Learned estimates of DFT results:

When the oxygen vacancy in Y₃Sr₂BaBr₃O₆ (space group P1̄) is calculated with ML-HSE06 (remark: further charges may be stable), the transition level above valence band (0/-1) is 5.18 eV.
When S vacancy in Li4Zr3S8 (space group R-3m) is calculated with ML-HSE06 (remark: further charges may be stable), the transition level above valence band (0/-1) is 2.14 eV.
When Fe on Ce's site in CeTi3S8 (space group P-1) is calculated with ML-r2SCAN with HSE06 band edges (remark: further charges may be stable), the transition level above valence band (0/-1) is 0.38 eV.
We ran ML-r2SCAN+rVV10 with HSE06 band edges on the strontium vacancy in MgSr₂AsSb (space group Cmc2₁) (remark: further charges may be stable) and found that its transition level above valence band (0/-1) is 0.12 eV.
When Cl on O's site in SrSnTeO6 (space group P312) is calculated with ML-r2SCAN with HSE06 band edges (remark: further charges may be stable), the transition level above valence band (0/-1) is 3.78 eV.
We ran ML-HSE06 on arsenic at the tellurium position in BaTe₃ (space group P4̄2₁m) (remark: further charges may be stable) and found that its transition level above valence band (0/-1) is 0.57 eV.
We ran ML-r2SCAN with HSE06 band edges on C on O's site in YP5O14 (space group C2/c) (remark: further charges may be stable) and found that its transition level above valence band (0/-1) is 3.46 eV.
We ran ML-HSE06 on hydrogen in an interstitial position in GaSe₂ (space group P1) (remark: further charges may be stable) and found that its transition level above valence band (0/-1) is 1.01 eV.
When magnesium at the aluminum position in Sr-celsian (Al₂SrSi₂O₈) (space group C2/c) is calculated with ML-r2SCAN with HSE06 band edges (remark: further charges may be stable), the transition level above valence band (0/-1) is 2.14 eV.
When the hydrogen vacancy in InSO₄H (space group P1̄) is calculated with ML-HSE06 (remark: further charges may be stable), the transition level above valence band (0/-1) is 2.01 eV.
When iron at the tantalum position in NbTa₃Li₄O₁₂ (space group R3) is calculated with ML-HSE06 (remark: further charges may be stable), the transition level above valence band (0/-1) is 1.45 eV.
When the antimony vacancy in BeSi₂Sb₂ (space group Cmc2₁) is calculated with ML-r2SCAN+rVV10 with HSE06 band edges (remark: further charges may be stable), the transition level above valence band (0/-1) is 0.25 eV.